Please note that all values here are machine-learned estimates of the indicated method's results, not actual calculations or measurements. Some random noise has been added.

For the association energy for neutral pair from neutral constituents (isolated defects minus complex) for the Se_C-Ca_Si associate in zinc blende silicon carbide, the surrogate HSE06 value is 3.5 eV.
Turning to the Si–Nb complex (Si_O–Nbᵢ) in B4 zinc monoxide, the surrogate HSE06 pairing energy (neutral defects, > 0 is attractive) amounts to 3.8 eV.
For reference, the surrogate HSE06 binding energy of the complex (neutral defects, isolated defects minus complex) for the Al–N complex (Al_i–N_i) in cubic cuprous oxide (Pn-3m) is 4.0 eV.
For a pair made of gold on the germanium site and silicon on the oxygen site in rutile GeO2 (P4_2/mnm), the E_b for neutral pair from neutral constituents (> 0 is attractive) at the surrogate HSE06 level of theory is about 3.79 eV.
If you need the binding energy of the complex (energy released on pairing) for neutral pair from neutral constituents for the complex formed by a silicon vacancy and a boron-for-hafnium substitution in hafnium silicate (I4₁/amd, No. 141), surrogate HSE06 gives 0.76 eV.
The binding energy of the complex (neutral pair from neutral constituents, > 0 is attractive) for the (Cd_B + Na_i) complex in zinc-blende BN, according to surrogate HSE06, is about 5.17 eV.
Surrogate HSE06 | a Vac_W-Zn_W pair in tungstenite (tungsten disulphide) (P63/mmc) | complex binding energy (positive means attraction) for neutral pair from neutral constituents | about 0.0 eV
